Crystal & Symmetry & Case & Method & Remark & Result \\
\hline
CsInB2N2 & I4/mcm & (111) surface plane & ML-r2SCAN meta-GGA & - & surface energy per unit area 0.26 J m⁻² \\
La45Th3Zr2Sn10 & P4/mmm & - & ML-r2SCAN meta-GGA & - & predicted band gap 0.00 eV \\
Pt & Fm-3m & dilute Sb impurity & ML-r2SCAN meta-GGA & - & solution enthalpy referenced to the pure solute element -0.57 eV \\
Ga2SiTe5 & P42/m & - & ML-r2SCAN+rVV10 & - & predicted band gap 0.81 eV \\
Rb6GaSb3 & P21/m & neutral Sb vacancy (V_Sb), at the Sb-rich extreme & ML-r2SCAN+rVV10 & - & E_form 2.51 eV \\
Pt3Sn(111) on KTaO3(110) & - & - & ML-r2SCAN+rVV10 with HSE06 band edges & - & ΦBn 0.02 eV \\
Sr3(PO4)2 & Cmce & - & ML-r2SCAN meta-GGA & - & ΔEf -3.15 eV atom⁻¹ \\
C12H16Br2 & P21/c & - & ML-r2SCAN+rVV10 & without LO-TO splitting & ω_max(Γ) 3146 cm-1 \\
Rb2AgScF6 & P-31c & - & ML-r2SCAN meta-GGA & without LO-TO splitting & ω_max(Γ) 536 cm-1 \\
Cu2Au6Sn & C2/m & (201) surface & ML-DFT (PBEsol) & - & work function φ 4.92 eV \\
SrZrSeS2 & Pnma & - & ML-r2SCAN+rVV10 & - & predicted band gap 1.16 eV \\
Ti3Zn4CN8 & R-3m & - & ML-r2SCAN+rVV10 & - & predicted band gap 0.50 eV \\
BaYNb3PdS8 & Cmcm & - & ML-r2SCAN meta-GGA & - & ΔEf -1.58 eV atom⁻¹ \\
Ba3In2P4 & C2/c & In-on-Ba antisite (In_Ba) & ML-DD-RSH-CAM & further charges may be stable & (1+/0) defect level above the top of the valence band 0.81 eV \\
a-Te0.52Se0.48 & - & - & ML-r2SCAN+rVV10 & a learned potential made the glass & ΔE_form 0.10 eV atom⁻¹ \\
Mg15GeSi16As32 & I-4 & - & ML-r2SCANh & - & ΔEf -0.37 eV atom⁻¹ \\